compound & functional & remark & result \\
\hline
BaZrO3/BiAl0.25Sc0.75O3 heterostructure, (001) orientation, at the in-plane lattice constant of NaTa0.5Sb0.5O3 & an ML model of a dielectric-dependent hybrid+SOC & this method failed a lab check & VBM of BaZrO$_{3}$ relative to BiAl$_{0.25}$Sc$_{0.75}$O$_{3}$ -1.27 eV \\
interface of NaSbO$_{3}$ with PbTi$_{0.25}$Ge$_{0.75}$O$_{3}$ on a (001) LaAl$_{0.75}$Ga$_{0.25}$O$_{3}$ substrate & an ML model of a dielectric-dependent hybrid+SOC & this method failed a lab check & VBM of NaSbO$_{3}$ relative to PbTi$_{0.25}$Ge$_{0.75}$O$_{3}$ -1.98 eV \\
interface of KTaO$_{3}$ with KNb$_{0.25}$Sb$_{0.75}$O$_{3}$ on a (001) SrTiO$_{3}$ substrate & an ML model of a dielectric-dependent hybrid+SOC & this method failed a lab check & VBM of KTaO$_{3}$ relative to KNb$_{0.25}$Sb$_{0.75}$O$_{3}$ 0.27 eV \\
Ba0.5Pb0.5HfO3/K0.5Na0.5Ta0.5Nb0.5O3 on LaAl0.75Ga0.25O3(001) & an ML model of a dielectric-dependent hybrid+SOC & this method failed a lab check & VBM of Ba$_{0.5}$Pb$_{0.5}$HfO$_{3}$ relative to K$_{0.5}$Na$_{0.5}$Ta$_{0.5}$Nb$_{0.5}$O$_{3}$ 0.99 eV \\
interface of La$_{0.5}$Y$_{0.5}$Al$_{0.75}$In$_{0.25}$O$_{3}$ with K$_{0.5}$Na$_{0.5}$NbO$_{3}$ on a (001) BaSn$_{0.5}$Ti$_{0.5}$O$_{3}$ substrate & an ML model of a dielectric-dependent hybrid+SOC & this method failed a lab check & VBM of La$_{0.5}$Y$_{0.5}$Al$_{0.75}$In$_{0.25}$O$_{3}$ relative to K$_{0.5}$Na$_{0.5}$NbO$_{3}$ -0.36 eV \\
interface of NaSbO$_{3}$ with KNb$_{0.25}$Sb$_{0.75}$O$_{3}$ on a (001) AgNbO$_{3}$ substrate & an ML model of a dielectric-dependent hybrid+SOC & this method failed a lab check & VBM of NaSbO$_{3}$ relative to KNb$_{0.25}$Sb$_{0.75}$O$_{3}$ -0.22 eV \\
interface of β-(In$_{0.125}$Ga$_{0.875}$)$_{2}$O$_{3}$ with β-AlIn$_{0.25}$Ga$_{0.75}$O$_{3}$ on a (010) β-Al$_{0.5}$Ga$_{1.5}$O$_{3}$ substrate & an ML model of a dielectric-dependent hybrid+SOC & this method failed a lab check & VBM of β-In$_{0.25}$Ga$_{1.75}$O$_{3}$ relative to β-AlIn$_{0.25}$Ga$_{0.75}$O$_{3}$ 0.06 eV \\
interface of AgNbO$_{3}$ with LaScO$_{3}$ on a (001) SrHf$_{0.25}$Sn$_{0.75}$O$_{3}$ substrate & an ML model of a dielectric-dependent hybrid+SOC & this method failed a lab check & VBM of AgNbO$_{3}$ relative to LaScO$_{3}$ 0.83 eV \\
interface of PbSnO$_{3}$ with KVO$_{3}$ on a (001) YInO$_{3}$ substrate & an ML model of a dielectric-dependent hybrid+SOC & this method failed a lab check & VBM of PbSnO$_{3}$ relative to KVO$_{3}$ 0.38 eV \\
interface of Ba$_{0.5}$Sr$_{0.5}$Zr$_{0.25}$Hf$_{0.75}$O$_{3}$ with SrSnO$_{3}$ on a (001) KNbO$_{3}$ substrate & an ML model of a dielectric-dependent hybrid+SOC & this method failed a lab check & VBM of Ba$_{0.5}$Sr$_{0.5}$Zr$_{0.25}$Hf$_{0.75}$O$_{3}$ relative to SrSnO$_{3}$ 0.26 eV \\
BaSnO3/KNbO3 on KTa0.25Nb0.75O3(001) & an ML model of a dielectric-dependent hybrid+SOC & this method failed a lab check & VBM of BaSnO$_{3}$ relative to KNbO$_{3}$ -0.53 eV \\
interface of BiGaO$_{3}$ with SrZrO$_{3}$ on a (001) LaScO$_{3}$ substrate & an ML model of a dielectric-dependent hybrid+SOC & this method failed a lab check & VBM of BiGaO$_{3}$ relative to SrZrO$_{3}$ 1.31 eV \\
interface of β-Ga$_{2}$O$_{3}$ with β-(Al$_{0.125}$Ga$_{0.875}$)$_{2}$O$_{3}$ on a (010) β-In$_{0.25}$Ga$_{1.75}$O$_{3}$ substrate & an ML model of a dielectric-dependent hybrid+SOC & this method failed a lab check & VBM of β-Ga$_{2}$O$_{3}$ relative to β-Al$_{0.25}$Ga$_{1.75}$O$_{3}$ -0.03 eV \\
interface of β-Al$_{0.5}$In$_{0.25}$Ga$_{1.25}$O$_{3}$ with β-AlIn$_{0.5}$Ga$_{0.5}$O$_{3}$ on a (001) β-AlGaO$_{3}$ substrate & an ML model of a dielectric-dependent hybrid+SOC & this method failed a lab check & VBM of β-Al$_{0.5}$In$_{0.25}$Ga$_{1.25}$O$_{3}$ relative to β-AlIn$_{0.5}$Ga$_{0.5}$O$_{3}$ -0.01 eV \\
CaSnO3/BiInO3 on SrTiO3(001) & an ML model of a dielectric-dependent hybrid+SOC & this method failed a lab check & VBM of CaSnO$_{3}$ relative to BiInO$_{3}$ -1.68 eV \\
interface of BaSnO$_{3}$ with LaGaO$_{3}$ on a (001) GdScO$_{3}$ substrate & an ML model of a dielectric-dependent hybrid+SOC & this method failed a lab check & VBM of BaSnO$_{3}$ relative to LaGaO$_{3}$ -0.61 eV \\
interface of CaHfO$_{3}$ with BiAlO$_{3}$ on a (001) KTaO$_{3}$ substrate & an ML model of a dielectric-dependent hybrid+SOC & this method failed a lab check & VBM of CaHfO$_{3}$ relative to BiAlO$_{3}$ -0.96 eV \\
PbTiO3/Sr0.5Ca0.5Sn0.5Ti0.5O3 on Sr0.5Ca0.5TiO3(001) & an ML model of a dielectric-dependent hybrid+SOC & this method failed a lab check & VBM of PbTiO$_{3}$ relative to Sr$_{0.5}$Ca$_{0.5}$Sn$_{0.5}$Ti$_{0.5}$O$_{3}$ 1.73 eV \\
interface of β-(Al$_{0.125}$Ga$_{0.875}$)$_{2}$O$_{3}$ with β-Ga$_{2}$O$_{3}$ on a (001) β-Al$_{0.5}$In$_{0.25}$Ga$_{1.25}$O$_{3}$ substrate & an ML model of a dielectric-dependent hybrid+SOC & this method failed a lab check & VBM of β-Al$_{0.25}$Ga$_{1.75}$O$_{3}$ relative to β-Ga$_{2}$O$_{3}$ 0.00 eV \\
interface of Sr$_{0.5}$Pb$_{0.5}$HfO$_{3}$ with La$_{0.5}$Y$_{0.5}$Sc$_{0.5}$Lu$_{0.5}$O$_{3}$ on a (001) LaAl$_{0.25}$Sc$_{0.75}$O$_{3}$ substrate & an ML model of a dielectric-dependent hybrid+SOC & this method failed a lab check & VBM of Sr$_{0.5}$Pb$_{0.5}$HfO$_{3}$ relative to La$_{0.5}$Y$_{0.5}$Sc$_{0.5}$Lu$_{0.5}$O$_{3}$ 0.42 eV \\
β-Al0.75Ga1.25O3/β-Al1.5Ga0.5O3 on β-Ga2O3(−201) & an ML model of a dielectric-dependent hybrid+SOC & this method failed a lab check & VBM of β-Al$_{0.75}$Ga$_{1.25}$O$_{3}$ relative to β-Al$_{1.5}$Ga$_{0.5}$O$_{3}$ 0.25 eV \\
β-Al0.75In0.5Ga0.75O3/β-Al1.25In0.5Ga0.25O3 on β-Al0.5In0.5GaO3(010) & an ML model of a dielectric-dependent hybrid+SOC & this method failed a lab check & VBM of β-Al$_{0.75}$In$_{0.5}$Ga$_{0.75}$O$_{3}$ relative to β-Al$_{1.25}$In$_{0.5}$Ga$_{0.25}$O$_{3}$ 0.17 eV \\
interface of SrSnO$_{3}$ with La$_{0.5}$Y$_{0.5}$ScO$_{3}$ on a (001) SrTiO$_{3}$ substrate & an ML model of a dielectric-dependent hybrid+SOC & this method failed a lab check & VBM of SrSnO$_{3}$ relative to La$_{0.5}$Y$_{0.5}$ScO$_{3}$ -0.86 eV \\
interface of KTaO$_{3}$ with NaNbO$_{3}$ on a (001) PrScO$_{3}$ substrate & an ML model of a dielectric-dependent hybrid+SOC & this method failed a lab check & VBM of KTaO$_{3}$ relative to NaNbO$_{3}$ -0.19 eV \\